# Predictions of a model fitted to DFT for possibly hypothetical materials

triclinic magnesium pyrovanadate, single Mg ↔ V site swap, charge: 0 by ML-r2SCAN meta-GGA → formation energy of a close antisite pair 2.8 eV
Ca₂SrAlPO₃ (space group P4/nmm), single Al ↔ Ca site swap, charge: 0 by ML-r2SCAN meta-GGA → formation energy of a close antisite pair 4.2 eV
Ag-Cu compound Ag₆Cu (space group R3̄m), single Ag ↔ Cu site swap, charge: 0 by ML-r2SCAN meta-GGA → formation energy of a close antisite pair 0.0 eV
chromium nickel molybdenum oxide CrNiMoO₇ (space group P1̄), single Mo ↔ Ni site swap, charge: 0 by ML-r2SCAN+U → formation energy of a close antisite pair 4.1 eV
Hf-Nb-Ga compound HfNbGa₆ (space group P4/mmm), single Nb ↔ Hf site swap, charge: 0 by ML-r2SCAN meta-GGA → formation energy of a close antisite pair 0.4 eV
V-Ni-In compound VNi₅In (space group P4/mmm), single V ↔ Ni site swap, charge: 0 by ML-r2SCAN meta-GGA → formation energy of a close antisite pair 1.0 eV
ordered Cd₀.₁₂₅Mg₀.₈₇₅Se (space group F4̄3m), single Cd ↔ Mg site swap, charge: 0 by ML-r2SCAN meta-GGA → formation energy of a close antisite pair 0.0 eV
ordered ScTa₀.₆Nb₀.₄O₄ (space group P1), single Sc ↔ Ta site swap, charge: 0 by ML-r2SCAN meta-GGA → formation energy of a close antisite pair 0.4 eV
ordered Mg₀.₂₅Zn₀.₇₅S (space group I4̄2m), single Mg ↔ S site swap, charge: 0 by ML-r2SCAN meta-GGA → formation energy of a close antisite pair 7.4 eV
Zr-Sn-Ir-W compound Zr₃Sn₃Ir₄W₈ (space group P1), single Zr ↔ Sn site swap, charge: 0 by ML-r2SCAN meta-GGA → formation energy of a close antisite pair 0.3 eV
Sc-Cu-Zn compound Sc₃CuZn (space group Cmcm), single Cu ↔ Sc site swap, charge: 0 by ML-r2SCAN meta-GGA → formation energy of a close antisite pair 1.5 eV
lead diselenide (space group P4₂/mnm), single Se ↔ Pb site swap, charge: 0 by ML-r2SCAN meta-GGA → formation energy of a close antisite pair 1.7 eV
CoMoSeO₆ (space group P2₁2₁2), single Co ↔ Se site swap, charge: 0 by ML-r2SCAN+U+rVV10 → formation energy of a close antisite pair 2.2 eV
calcium indium manganese oxide Ca₃In₂Mn₃O₁₂ (space group Ia3̄d), single Ca ↔ In site swap, charge: 0 by ML-r2SCAN meta-GGA → formation energy of a close antisite pair 1.3 eV
zinc cobalt nickel germanide Zn₄Co₃NiGe₄ (space group C2/c), single Ge ↔ Zn site swap, charge: 0 by ML-r2SCAN meta-GGA → formation energy of a close antisite pair 0.3 eV
iron gallium boride Fe₆Ga₂B (space group Fm3̄m), single Fe ↔ B site swap, charge: 0 by ML-r2SCAN meta-GGA → formation energy of a close antisite pair 1.7 eV
Cs2CePd3S6 (space group Fmmm), Pd and Cs on each other's sites, charge: 0 by ML-r2SCAN+rVV10 → formation energy of a close antisite pair 2.9 eV
Mg2GeO4 (space group R-3), Ge and Mg on each other's sites, charge: 0 by ML-r2SCAN meta-GGA → formation energy of a close antisite pair 2.2 eV
nickel(II) antimonate (space group P3̄1m), single Ni ↔ Sb site swap, charge: 0 by ML-r2SCAN+U → formation energy of a close antisite pair 2.8 eV
calcium nickel germanide Ca₃Ni₃Ge₂ (space group Pnma), single Ni ↔ Ge site swap, charge: 0 by ML-r2SCAN meta-GGA → formation energy of a close antisite pair 1.2 eV
Y2Au7 (space group R-3m), Y and Au on each other's sites, charge: 0 by ML-r2SCAN meta-GGA → formation energy of a close antisite pair 1.8 eV
Mg₂Al₂Ag₇Sn₂Mo (space group R3m), single Ag ↔ Mo site swap, charge: 0 by ML-r2SCAN meta-GGA → formation energy of a close antisite pair 0.4 eV
lanthanum gadolinium oxide (space group Pnma), single La ↔ Gd site swap, charge: 0 by ML-r2SCAN meta-GGA → formation energy of a close antisite pair 0.6 eV
Sc₆Zn₂ON (space group Fm3̄m), single Sc ↔ N site swap, charge: 0 by ML-r2SCAN meta-GGA → formation energy of a close antisite pair 8.5 eV